Please note that all values here are machine-learned estimates of the indicated method's results, not actual calculations or measurements. Some random noise has been added.

Based on ML-r2SCAN, the interfacial dopant segregation energy for an interstitial Al atom at the interface of Si(111) with an overlayer of Li (remark: an idealized interface) is estimated at about -2.17 eV.
If ML-HSE06 is used for Sb substituting for Se immediately neighbouring O substituting for Se in zinc-blende ZnSe, the resulting binding energy (separated minus paired, all defects neutral) is 0.4 eV.
Result for Ag(111) bonded to Ni2B(112) (CuAl2 structure) with Zr at a dose of 2.8e14 cm^-2 in between (remark: this method has passed no lab check, and failed one on pairs that react), ML-r2SCAN+rVV10 level, work of separation after relaxation: 2.49 J/m².
The predicted binding energy (separated minus paired, all defects neutral) for the nearest-neighbour configuration of the Se_Si substitutional defect and Hf on the Si sublattice in silicon, using ML-HSE06, is 1.73 eV.
The bulk-to-interface transfer energy (dopant energy at the best interface site minus that in the semiconductor) for an interstitial Hf atom at the interface that Si(111) forms with HfGe (remark: an idealized interface), according to ML-r2SCAN, is -3.0 eV.
ML-r2SCAN predicts the dopant segregation energy for an interstitial Fe atom at the junction of TaC and Si(110) (remark: an idealized interface) to be -2.3 eV.
Next is the Pt_Si substitutional defect and interstitial Au in adjacent positions in the silicon lattice (remark: all defects neutral), where ML-HSE06 puts the binding energy at about 1.6 eV.
Q: What is the ML-r2SCAN best-site segregation energy for Ag at an interstitial site at the buried interface of amorphous Hf0.5Zr0.5O1.45N0.36-covered Si(001) (remark: an idealized interface; a learned potential made the glass)? A: about -1.67 eV.
The ML-r2SCAN data give the film-substrate work of separation (including relaxation, with the impurity remaining on the surface where it is more stable) for CuAu(101) in contact with Si-ended La2SiO5(010) (X1 oxyorthosilicate structure) across an interface containing 12.9 atoms of F per square nanometre (remark: not checked against measurements) as 0.9 J/m².
The short answer is that the ML-r2SCAN+rVV10 impurity-modified work of separation for the W(110)/SiO2(101) (α-cristobalite structure) interface after the addition of 4.9e14 S atoms per square centimetre (remark: this method failed a lab check: a work of adhesion's change between two substrates) is 0.27 J/m2.
The short answer is that the ML-HSE06 pair dissociation energy (energy needed to split the neutral pair into isolated neutral defects) for substitutional Mn on the Ce site and a single O vacancy side by side in CeO2 is 0.7 eV.
